ML estimates for known or invented materials

Within ML-DFT-r2SCAN, Co3Al2 (space group I4/mmm) is found to have a phonon-limited resistivity at 300 K of 7 μΩ cm.
Zr5CMg3 (space group P6_3/mcm, no. 193) was studied in ML-DFT-r2SCAN, where its phonon-limited resistivity at 300 K equals 108 μΩ cm.
Zr5MnRu4 (space group P4/mmm, no. 123) was studied in ML-DFT-r2SCAN, where its phonon-limited resistivity at 300 K equals 14 μΩ cm.
Within ML-DFT-r2SCAN, CoGe2As2Pd (space group Cm, no. 8) is found to have a phonon-limited resistivity at 300 K of 41 μΩ cm.
Within ML-DFT-r2SCAN, Zr3AlPd3Pt (space group F-43m, no. 216) is found to have a phonon-limited resistivity at 300 K of 151 μΩ cm.
ScPd2As2 (space group P-62m) was studied in ML-DFT-r2SCAN, where its phonon-limited resistivity at 300 K equals 70 μΩ cm.
Within ML-DFT-r2SCAN, ScRu4Ga8 (space group I4/mmm, no. 139) is found to have a phonon-limited resistivity at 300 K of 40 μΩ cm.
Within ML-DFT-r2SCAN, Cu3Cs (space group I4/mmm, no. 139) is found to have a phonon-limited resistivity at 300 K of 15 μΩ cm.
Th2AlV2Pt7 (space group P2/m, no. 10) was studied in ML-DFT-r2SCAN, where its phonon-limited resistivity at 300 K equals 58 μΩ cm.
RhCuTe2 (space group Cmme, no. 67) was studied in ML-DFT-PBEsol, where its phonon-limited resistivity at 300 K equals 48 μΩ cm.
Within ML-DFT-PBEsol, YSc4Al4 (space group I4mm, no. 107) is found to have a phonon-limited resistivity at 300 K of 46 μΩ cm.
Within ML-DFT-r2SCAN, NpPaH2Pd2 (space group I4/mmm) is found to have a phonon-limited resistivity at 300 K of 35 μΩ cm.